MgReN3 (Cc) (at 300 K) was studied in ML-r²SCAN, where its isotopically pure lattice thermal conductivity equals 9 W/(m K).